Machine-learning estimates, not calculations

film of CuAl2(101) on NbPd3(001)
functional: estimated r2SCAN+rVV10
separation work: 3.7 J/m^2

film of Hf(0001) on Ho(10-10)
functional: estimated r2SCAN+rVV10
separation work: 3 J/m^2

film of Ag(110) on Ru2B3(10-12)
functional: estimated r2SCAN+rVV10
separation work: 2.5 J/m^2

film of BiSe2(100) on UO3(100)
functional: estimated r2SCAN+rVV10
separation work: 0.6 J/m^2

interface between Ir(001) and TiO2-terminated SrTiO3(001) (cubic perovskite type)
functional: estimated r2SCAN+rVV10
remark: this method failed a lab check: a work of adhesion's change between two substrates
ideal work of separation (W_sep): 1.9 J/m^2

film of SiSe2(010) on LaSeF(10-10)
functional: estimated r2SCAN+rVV10
separation work: 0.3 J/m^2

film of TiIr3(110) on NbPd3(101)
functional: estimated r2SCAN+rVV10
separation work: 5.7 J/m^2

I4/mcm Fe2B(101) on P63/mmc Hf2S(10-12)
functional: estimated r2SCAN+rVV10
separation work: 3.8 J/m^2

film of YZn(111) on WSe2(0001)
functional: estimated r2SCAN+rVV10
remark: this method failed a lab check: work of separation
separation work: 1.1 J/m^2

interface between Sr(001) and MgSiN2(100) (β-NaFeO2 type)
functional: estimated r2SCAN+rVV10
remark: this method failed its lab check
ideal work of separation (W_sep): 1.6 J/m^2

film of YAlO3(100) on CsAuCl3(112)
functional: estimated r2SCAN+rVV10
separation work: 0.6 J/m^2

Pm-3n Mo3Ga(100) on I-4 ZnAl2Se4(001)
functional: estimated r2SCAN+rVV10
remark: this method failed a lab check: work of separation
separation work: 1.9 J/m^2

film of bcc W(100) on FeNi3(100)
functional: estimated r2SCAN+rVV10
separation work: 5.3 J/m^2

film of SrCO3(101) on cubic C(110)
functional: estimated r2SCAN+rVV10
separation work: 0.7 J/m^2

film of HoRh(100) on Hf5Te4(110)
functional: estimated r2SCAN+rVV10
separation work: 2.4 J/m^2

Fm-3m Cs2PtCl6(110) on Pbcn Rh2O3(001)
functional: estimated r2SCAN+rVV10
separation work: 0.7 J/m^2

film of Pd(100) on rhombohedral InSe(0001)
functional: estimated r2SCAN+rVV10
remark: this method failed a lab check: work of separation
separation work: 1.3 J/m^2

P63/mmc Tc(10-11) on Pnma Co2Si(100)
functional: estimated r2SCAN+rVV10
separation work: 5.1 J/m^2

film of Mo5Si3(100) on SiO2(001) (P41212)
functional: estimated r2SCAN+rVV10
remark: this method failed a lab check: work of separation
separation work: 2.4 J/m^2

film of Se(10-10) on ZnV2O6(10-1)
functional: estimated r2SCAN+rVV10
separation work: 0.3 J/m^2

film of Ti2N(210) on Fe3Al(100)
functional: estimated r2SCAN+rVV10
separation work: 4.3 J/m^2

film of VNi3(112) on Ni3Si(110)
functional: estimated r2SCAN+rVV10
separation work: 4.5 J/m^2

film of HfB2(10-11) on SrPd5(0001)
functional: estimated r2SCAN+rVV10
separation work: 4.1 J/m^2

film of VRh3(100) on Mg(0001)
functional: estimated r2SCAN+rVV10
separation work: 3.5 J/m^2

film of ZrTe2(0001) on MgF2(101)
functional: estimated r2SCAN+rVV10
remark: this method failed a lab check: work of separation
separation work: 0.2 J/m^2

I41/a BaWO4(001) on Pnma LaAsTe(101)
functional: estimated r2SCAN+rVV10
separation work: 0.6 J/m^2

film of NbO(100) on SrZn2As2(10-11)
functional: estimated r2SCAN+rVV10
remark: this method failed a lab check: work of separation
separation work: 1.3 J/m^2

Pm-3m NbIr3(111) on F-43m GaP(110)
functional: estimated r2SCAN+rVV10
remark: this method failed a lab check: work of separation
separation work: 2.8 J/m^2

P42/mnm TaO2(100) on P-62m Pt2Ge(10-11)
functional: estimated r2SCAN+rVV10
separation work: 1.4 J/m^2

film of PtIn2(111) on CaSnF6(11-20)
functional: estimated r2SCAN+rVV10
remark: this method failed a lab check: work of separation
separation work: 0.5 J/m^2

Fm-3m Co(111) on Fm-3m VH2(110)
functional: estimated r2SCAN+rVV10
separation work: 3.6 J/m^2

P63/mmc PtSn(10-10) on R-3m RbSmO2(10-11)
functional: estimated r2SCAN+rVV10
remark: this method failed a lab check: work of separation
separation work: 0.9 J/m^2